Calculated results with some random noise added

Compound & Space group & Case & Theory & Remark & Result \\
\hline
4H-SiC & - & chlorine–titanium complex (ClC–TiSi) & approximate hybrid DFT (HSE06) & - & binding energy of the complex ((Cl$_{\mathrm{C}}$–Ti$_{\mathrm{Si}}$)[2+] from Cl$_{\mathrm{C}}$[2+] + Ti$_{\mathrm{Si}}$[0], positive = bound) 1.47 eV \\
diamond cubic Si & Fd-3m & In on Si's site next to In on Si's site & approximate hybrid DFT (HSE06) & - & binding energy of the complex (E$_{F}$ at the VBM, positive = bound) 1.05 eV \\
monoclinic HfO$_{2}$ & - & magnesium–niobium complex (MgHf–NbHf) & approximate hybrid DFT (HSE06) & the host may rearrange around Mg_Hf–Nb_Hf(+1) & binding energy of the complex ((Mg$_{\mathrm{Hf}}$–Nb$_{\mathrm{Hf}}$)[+] from Mg$_{\mathrm{Hf}}$[0] + Nb$_{\mathrm{Hf}}$[+], positive = bound) 0.19 eV \\
wurtzite GaN & P63mc & Li on Ga's site next to P on N's site & approximate hybrid DFT (HSE06) & Li_Ga–P_N can rearrange into a lower defect & binding energy of the complex ((Li$_{\mathrm{Ga}}$–P$_{\mathrm{N}}$)[2−] from Li$_{\mathrm{Ga}}$[2−] + P$_{\mathrm{N}}$[0], positive = bound) 0.46 eV \\